## BeSi3HgB21P5 (P2_1)
ML-r2SCAN shifted to the HSE06 gap results
birefringence Δn at long wavelengths: 0.090

## K3Bi2CrTe6 (C2/m)
ML-r2SCAN shifted to the HSE06 gap+SOC results
birefringence Δn at long wavelengths: 0.64